Output of a DFT surrogate for known or invented materials (not first-principles results):

ML-r2SCAN+rVV10 run on (11-22) Fe3Ga2Ge surface (P6_3/mmc) finished: work function Φ = 4.47 eV
ML-DFT (r2SCAN) run on Hf2Si/diamond (001) contact finished: specific interface energy γ_i = 3.58 J/m^2
ML-r2SCAN with HSE06 band edges run on Zr5Si3 on AlGaN2(10-10) (remark: this method failed a lab check) finished: n-SBH = 1.56 eV
ML-DFT (r2SCAN) run on (1 0 -1) O9P2Sn4 surface (P-1), from the bulk band edges finished: ionization potential (IP) = 5.68 eV
ML-r2SCAN+rVV10 run on Bi4In6Se9Si2 (P4/mbm) finished: heat of formation = -0.38 eV atom⁻¹
ML-r2SCAN+U run on B2Ca2Cd3F25Pd3 (P31m) finished: hole effective mass m_p* = 17.9 mₑ
ML-r2SCAN with HSE06 band edges run on PdSn on GaAs(001) (remark: this method failed a lab check) finished: n-SBH = 0.71 eV
ML-r2SCAN+U run on Cs5F24K5Ti4 (P1) finished: B_0 = 24.0 GPa
ML-DFT (r2SCAN) run on Cu14Ga15Ni6Ti8Zn10 (P2/m) finished: ω_p = 2.59 eV
ML-DFT (r2SCAN) run on LaNiSb (F-43m) finished: electronic dielectric permittivity ε_el (r2SCAN meta-GGA) = 18.5
ML-r2SCAN+rVV10 run on (10-13) AsKZn surface (P6_3/mmc), from the bulk band edges finished: ionization potential (IP) = 3.31 eV
ML-DFT (r2SCAN) run on GaNb3O24Sc3Sr8Ta (Fm-3m) finished: average linear thermal expansion coefficient at 300 K = 9.0 ×10⁻⁶ K⁻¹
ML-DFT (r2SCAN) run on MnNi12Sb3 (P4/mmm) finished: B_0 = 185 GPa
ML-r2SCAN+rVV10 run on BL GeS (remark: this method failed a lab check) finished: work of adhesion (W_ad) = 0.461 J/m^2
ML-r2SCAN with HSE06's shift run on a-Si-Te-O (cation ratio Si:Te = 79:21) (remark: a learned potential made the glass; this method failed a lab check) finished: estimated Tauc band gap = 4.39 eV
ML-DFT (r2SCAN) run on Cu3GeY3 (Imm2) finished: ω_p = 2.99 eV
ML-hybrid DFT (HSE06) run on GaK2RbS5 (Cmc2_1) finished: estimated VBM–CBM gap = 2.78 eV
ML-HSEsol run on HgMg3Te4 (P-43m) finished: static ε_r = 9.6
ML-r2SCAN+rVV10 with HSE06 band edges run on P21/c Ba2Bi2O5(011) on Fm-3m PbSe(100), fit 2 finished: VBO (Ba2Bi2O5 relative to PbSe) = -1.61 eV
ML-DFT (r2SCAN) run on CrMnNbV (F-43m) finished: estimated VBM–CBM gap = 0.00 eV
ML-r2SCAN+rVV10 run on KP5 (Pmc21) finished: lattice contribution to the thermal conductivity at 300 K (directional average, single isotope per element, r2SCAN + BTE) = 1.07 W/m-K
ML-DFT (r2SCAN) run on ScMn3Cu2S4O8 (C2/c), (130) surface finished: specific surface energy = 0.55 J/m^2
ML-DFT (r2SCAN) run on S-doped Co at 850 K finished: grain boundary segregation free energy = -1.02 eV
ML-DFT (r2SCAN) run on NbPb9Ru2Zr15 (P4/mmm) finished: ω_p = 2.37 eV